Surrogate-model predictions

formula; functional; remark; work of separation [J/m²]
cubic CsBr(110)/orthorhombic BaCeO3(001) interface; estimated r²SCAN+rVV10; -; 0.7
P63/mmc Ti3AlC2(0001) on Pm-3m YbIn(111); estimated r²SCAN+rVV10; -; 3
Pm-3m HoTl(111) on P6/mmm TaB2(10-11); estimated r²SCAN+rVV10; -; 2.4
cubic ZrN(100)/tetragonal WSi2(001) interface; estimated r²SCAN+rVV10; -; 3.2
rock-salt TbAs(100)/cubic ThN(100) interface; estimated r²SCAN+rVV10; -; 1.5
P-31m Ta2N(11-2-1) on Fm-3m Pd(111); estimated r²SCAN+rVV10; -; 4.7
Cu(001) on rutile-structured SiO2(100); estimated r²SCAN+rVV10; this method failed a lab check: a work of adhesion's change between two substrates; 0.5
CoAl(110) on Mo-ended SrMoO3(001); estimated r²SCAN+rVV10; this method has passed no lab check, and failed one on pairs that react; 2.2
R-3m Pt3Te4(0001) on P4/nmm PaAs2(001); estimated r²SCAN+rVV10; -; 0.7
hexagonal SrPd5(0001)/cubic AlP(110) interface; estimated r²SCAN+rVV10; this method failed a lab check: work of separation; 2.5
Pnma ZrGe(001) on Pm-3m NbRh3(110); estimated r²SCAN+rVV10; -; 3.7
Pd(001) on V-ended V3Si(001); estimated r²SCAN+rVV10; this method has passed no lab check, and failed one on pairs that react; 5